Estimates for ideal, clean interfaces

When CsCl-type PrHg(111) deposited on trigonal tantalum hemicarbide (01-11) is calculated with estimated r2SCAN+rVV10, the ideal work of separation is 2.3 J/m2.

When cerium(001) on a TiAl-terminated antiperovskite-structured Ti3AlC(001) substrate is calculated with estimated r2SCAN+rVV10 (remark: this method has passed no lab check, and failed one on pairs that react), the ideal work of separation is 2.4 J/m2.

When hexagonal tantalum disilicide (0001) deposited on rhombohedral diyttrium carbide (0001) is calculated with estimated r2SCAN+rVV10, the ideal work of separation is 3.03 J/m2.

We ran estimated r2SCAN+rVV10 on CsCl-type LiTl(100) deposited on hexagonal carbon(0001) and found that its ideal work of separation is 0.75 J/m2.

We ran estimated r2SCAN+rVV10 on tetragonal molybdenum dioxide (100) deposited on cubic YZn(110) and found that its ideal work of separation is 2.96 J/m2.

When CrB-type tantalum monoboride (001) deposited on rhombohedral nickel carbide (10-14) is calculated with estimated r2SCAN+rVV10, the ideal work of separation is 5.16 J/m2.

When Pnnm FeP2(001) on R-3m LiCoO2(0001) is calculated with estimated r2SCAN+rVV10, the ideal work of separation is 1.25 J/m2.

We ran estimated r2SCAN+rVV10 on hexagonal niobium gallium carbide (0001) deposited on CsCl-type PrHg(110) and found that its ideal work of separation is 2.9 J/m2.

When cubic Laves phase YNi2(100) deposited on tetragonal PaAs2(001) is calculated with estimated r2SCAN+rVV10, the ideal work of separation is 2.39 J/m2.

We ran estimated r2SCAN+rVV10 on I4/mcm TlInTe2(110) on F-43m CdS(110) and found that its ideal work of separation is 0.72 J/m2.

When Pm-3m LaMg(110) on I-42d AgAlTe2(101) is calculated with estimated r2SCAN+rVV10 (remark: this method failed a lab check: work of separation), the ideal work of separation is 1.41 J/m2.

When orthorhombic Zr3AlN(001) deposited on α-Ga(100) is calculated with estimated r2SCAN+rVV10, the ideal work of separation is 2.55 J/m2.

When tetragonal molybdenum dioxide (100) deposited on tetragonal Pt3Ge(101) is calculated with estimated r2SCAN+rVV10, the ideal work of separation is 1.46 J/m2.

We ran estimated r2SCAN+rVV10 on bcc radium(110) deposited on orthorhombic niobium monoboride (001) and found that its ideal work of separation is 1.56 J/m2.

When rhombohedral PdCoO2(01-15) deposited on hexagonal zinc oxide (10-10) is calculated with estimated r2SCAN+rVV10 (remark: this method failed a lab check: work of separation), the ideal work of separation is 1.61 J/m2.

We ran estimated r2SCAN+rVV10 on hexagonal Ta2GaC(0001) deposited on orthorhombic perovskite SRO(010) and found that its ideal work of separation is 4.91 J/m2.

When orthorhombic hafnium disilicide (010) deposited on orthorhombic V6Si5(010) is calculated with estimated r2SCAN+rVV10, the ideal work of separation is 3.81 J/m2.

When hexagonal ZrNi3(10-10) deposited on hexagonal tungsten mononitride (10-10) is calculated with estimated r2SCAN+rVV10, the ideal work of separation is 2.89 J/m2.

When tetragonal PZT 50/50 (110) [perovskite (100)] deposited on cubic chromium nitride (100) is calculated with estimated r2SCAN+rVV10, the ideal work of separation is 2.87 J/m2.

We ran estimated r2SCAN+rVV10 on Cmcm ZrSi(010) on Pm-3m HoTl(111) and found that its ideal work of separation is 2.15 J/m2.

When C2/m NbTe2(10-1) on Pbcn V2C(010) is calculated with estimated r2SCAN+rVV10, the ideal work of separation is 1.9 J/m2.

We ran estimated r2SCAN+rVV10 on cubic Ta3Al2C(100) deposited on cubic Sr3SnO(100) and found that its ideal work of separation is 2.22 J/m2.

When tetragonal copper dialuminide (211) deposited on rhombohedral barium hexafluorogermanate (01-12) is calculated with estimated r2SCAN+rVV10 (remark: this method failed a lab check: work of separation), the ideal work of separation is 0.79 J/m2.

We ran estimated r2SCAN+rVV10 on Fm-3m RbF(100) on Pa-3 SrN2O6(100) and found that its ideal work of separation is 0.26 J/m2.

When tetragonal Ir3Si(101) deposited on cubic MgAg(110) is calculated with estimated r2SCAN+rVV10, the ideal work of separation is 3.38 J/m2.

When body-centered tetragonal indium(101) deposited on tetragonal FeNi(001) is calculated with estimated r2SCAN+rVV10, the ideal work of separation is 2.37 J/m2.

When orthorhombic barium titanate (100) deposited on trigonal lanthanum oxysulfide (01-11) is calculated with estimated r2SCAN+rVV10, the ideal work of separation is 1.51 J/m2.

We ran estimated r2SCAN+rVV10 on iridium(001) on an orthorhombic perovskite-structured lanthanum scandate (010) substrate (remark: this method failed a lab check: a work of adhesion's change between two substrates) and found that its ideal work of separation is 1.61 J/m2.

When P6/mmm ZrB2(10-11) on Im-3m Ir3Ge7(110) is calculated with estimated r2SCAN+rVV10, the ideal work of separation is 2.91 J/m2.

When bcc niobium(110) deposited on cubic silicon(111) is calculated with estimated r2SCAN+rVV10 (remark: this method failed a lab check: work of separation), the ideal work of separation is 3.71 J/m2.

We ran estimated r2SCAN+rVV10 on β′-NbRu(110) deposited on trigonal Sb2Te(0001) and found that its ideal work of separation is 2.08 J/m2.

When R-3m Bi(01-12) on Pa-3 MgSe2(100) is calculated with estimated r2SCAN+rVV10 (remark: this method failed a lab check: work of separation), the ideal work of separation is 0.4 J/m2.